Estimates from a network trained on simulations for possibly hypothetical materials:

BaNi2(NbO4)2(01-1) surface (P-1) was studied in ML-r²SCAN+U, where its E − E_VBM of occupied surface states equals 0.219 eV.
Zn2GeO4(11-26) surface (R-3) was studied in ML-DFT (r2SCAN), where its E − E_VBM of occupied surface states equals 0.77 eV.
Within ML-DFT (r2SCAN), the (100) surface of Zn4B6O12S (I-43m) is found to have an E − E_VBM of occupied surface states of 1.39 eV.
A (14-50)-oriented surface of zinc calcium tantalum oxide (ZnCa2Ta2O8) (R-3) was studied in ML-DFT (r2SCAN), where its E − E_VBM of occupied surface states equals 0.448 eV.